ZnGaAl2 in #123 | ML-r2SCAN | modulus of rigidity (G) 21.5 GPa
Hf3Cu2Si6As8P4Pd in #121 | ML-r2SCAN | modulus of rigidity (G) 51 GPa
K3NaTc2O8 in #2 | ML-r2SCAN | modulus of rigidity (G) 15.6 GPa
Cd2Sb2O7 (cadmium pyroantimonate) in #160 | ML-r2SCAN | modulus of rigidity (G) 84 GPa